{"compound": "4H SiC(0001)A with a cubic Ta3Al2C(100) overlayer", "method": "ML-r2SCAN+rVV10 with HSE06 band edges", "remark": "this method failed a lab check", "n-type SBH [eV]": 1.46}
{"compound": "Cu2HgSiSe3S", "space_group": "Cm", "system": "Vac(Se)", "method": "ML-DD-RSH-CAM", "remark": "further charges may be stable", "(−/0) defect level above the top of the valence band [eV]": 1.36}
{"compound": "BaCaPt2Ga4 intermetallic", "space_group": "Amm2", "system": "Vac(Ba)⁰, barium-rich environment", "method": "ML-DFT (r2SCAN)", "ΔE_f [eV]": 2.71}
{"compound": "Ni2V2O7", "space_group": "P21/c", "method": "ML-r2SCAN+U and HSE06", "ε_∞": 4.47}